1. Al12In3RhO24 (space group P212121), aluminum self-interstitial (Al_i), under the most favorable growth conditions for the defect: ML-r2SCAN with HSE06 band edges (remark: further charges may be stable) formation energy for E_F in the middle of the band gap 5.27 eV
2. Li2GaAgO3 (space group P-1), lithium vacancy (V_Li), under the most favorable growth conditions for the defect: ML-r2SCAN with HSE06 band edges (remark: further charges may be stable) formation energy for E_F in the middle of the band gap 0.98 eV
3. Cd2SeS (space group R3m), S on Se's site, in the growth that favours it most: ML-r2SCAN with HSE06 band edges (remark: further charges may be stable) formation energy for E_F in the middle of the band gap -0.05 eV
4. Ag2HgGeTe3S (space group Cm), hydrogen interstitial (H_i): an ML model of the study of a defect (r2SCAN+rVV10, against HSE06's band edges) (remark: further charges may be stable) defect formation energy at mid-gap under the most favorable growth conditions 1.20 eV
5. CaB2C6 (space group Amm2), germanium incorporated on the carbon sublattice (Ge_C): an ML model of the study of a defect (r2SCAN, against HSE06's band edges) (remark: further charges may be stable) defect formation energy at mid-gap under the most favorable growth conditions 2.95 eV
6. ZrSnS3 (space group Pnma), ruthenium incorporated on the tin sublattice (Ru_Sn), under the most favorable growth conditions for the defect: ML-r2SCAN+rVV10 with HSE06 band edges (remark: further charges may be stable) formation energy for E_F in the middle of the band gap 1.84 eV
7. RbPSeS2 (space group Immm), F on S's site, in the growth that favours it most: ML-r2SCAN+rVV10 with HSE06 band edges (remark: further charges may be stable) formation energy for E_F in the middle of the band gap 1.12 eV
8. Li3CeSb2 (space group P-3m1), germanium incorporated on the antimony sublattice (Ge_Sb), under the most favorable growth conditions for the defect: ML-r2SCAN+rVV10 with HSE06 band edges (remark: further charges may be stable) formation energy for E_F in the middle of the band gap 0.20 eV
9. TlCuHgSiSe4 (space group I-4), selenium vacancy (V_Se), under the most favorable growth conditions for the defect: ML-r2SCAN with HSE06 band edges (remark: further charges may be stable) formation energy for E_F in the middle of the band gap 1.04 eV
10. ordered Al2CSe0.5S0.5 (space group I-4), chromium incorporated on the aluminum sublattice (Cr_Al), under the most favorable growth conditions for the defect: ML-r2SCAN with HSE06 band edges (remark: further charges may be stable) formation energy for E_F in the middle of the band gap 2.05 eV
11. orthorhombic perovskite praseodymium indate, magnesium incorporated on the praseodymium sublattice (Mg_Pr), under the most favorable growth conditions for the defect: ML-r2SCAN with HSE06 band edges (remark: further charges may be stable) formation energy for E_F in the middle of the band gap 1.19 eV
12. Cd3Ga2AgPS5 (space group I-42m), cadmium vacancy (V_Cd), under the most favorable growth conditions for the defect: ML-r2SCAN+rVV10 with HSE06 band edges (remark: further charges may be stable) formation energy for E_F in the middle of the band gap 1.66 eV
13. KP4N7 (space group Pnma), sulfur incorporated on the nitrogen sublattice (S_N): an ML model of the study of a defect (r2SCAN, against HSE06's band edges) (remark: further charges may be stable) defect formation energy at mid-gap under the most favorable growth conditions 3.01 eV
14. kiddcreekite Cu6SnWS8, iridium incorporated on the tin sublattice (Ir_Sn), under the most favorable growth conditions for the defect: ML-r2SCAN with HSE06 band edges (remark: further charges may be stable) formation energy for E_F in the middle of the band gap 1.14 eV
15. TaRuAs (space group F-43m), hydrogen interstitial (H_i), under the most favorable growth conditions for the defect: ML-r2SCAN with HSE06 band edges (remark: further charges may be stable) formation energy for E_F in the middle of the band gap 1.50 eV
16. ordered Ge0.5Si0.5O2 (space group P3121), cadmium incorporated on the germanium sublattice (Cd_Ge): an ML model of the study of a defect (r2SCAN, against HSE06's band edges) (remark: further charges may be stable) defect formation energy at mid-gap under the most favorable growth conditions 4.03 eV
17. Bi3InTe6 (space group R3m), nitrogen incorporated on the tellurium sublattice (N_Te): an ML model of the study of a defect (r2SCAN+rVV10, against HSE06's band edges) (remark: further charges may be stable) defect formation energy at mid-gap under the most favorable growth conditions 3.16 eV
18. Rb3SbS3 (space group P213), N on S's site: an ML model of the study of a defect (r2SCAN+rVV10, against HSE06's band edges) (remark: further charges may be stable) defect formation energy at mid-gap under the most favorable growth conditions 3.03 eV
19. AuAlS2 (space group Ibam), S on Al's site, in the growth that favours it most: ML-r2SCAN+rVV10 with HSE06 band edges (remark: further charges may be stable) formation energy for E_F in the middle of the band gap 2.50 eV
20. CaTa4O11 (space group P6322), interstitial Mg: an ML model of the study of a defect (r2SCAN, against HSE06's band edges) (remark: further charges may be stable) defect formation energy at mid-gap under the most favorable growth conditions -1.47 eV
21. C6H8Cl4N4Pd (space group P21/c), tellurium interstitial (Te_i): an ML model of the study of a defect (r2SCAN+rVV10, against HSE06's band edges) (remark: further charges may be stable) defect formation energy at mid-gap under the most favorable growth conditions 3.04 eV
22. ordered AgGa0.5Al0.5Se2 (space group I-4), chlorine incorporated on the selenium sublattice (Cl_Se), under the most favorable growth conditions for the defect: ML-r2SCAN+rVV10 with HSE06 band edges (remark: further charges may be stable) formation energy for E_F in the middle of the band gap 0.99 eV
23. kesterite Ag2ZnSiSe4, antisite silicon on the zinc sublattice (Si_Zn), under the most favorable growth conditions for the defect: ML-r2SCAN+rVV10 with HSE06 band edges (remark: further charges may be stable) formation energy for E_F in the middle of the band gap 1.54 eV
24. CsK2Au3Sb2 (space group R-3m), tellurium interstitial (Te_i): an ML model of the study of a defect (r2SCAN+rVV10, against HSE06's band edges) (remark: further charges may be stable) defect formation energy at mid-gap under the most favorable growth conditions 1.91 eV